1. cubic Ir(100)/orthorhombic Ag2SiO3(001): ML-r²SCAN+rVV10 with HSE06 band edges (remark: this method failed a lab check) Schottky barrier height for electrons 0.7 eV
2. C2/m CuAl(001) on P-3m1 BaMg2Bi2(0001): ML-r²SCAN+rVV10 with HSE06 band edges (remark: this method failed a lab check) Schottky barrier height for electrons 0.5 eV
3. orthorhombic Co2Si(001)/tetragonal GeO2(100), fit 3: ML-r²SCAN+rVV10 with HSE06 band edges (remark: this method failed a lab check) Schottky barrier height for electrons 0.1 eV
4. tetragonal Ta5Ge3(110)/cubic C(100): ML-r²SCAN+rVV10 with HSE06 band edges (remark: this method failed a lab check) Schottky barrier height for electrons 4.3 eV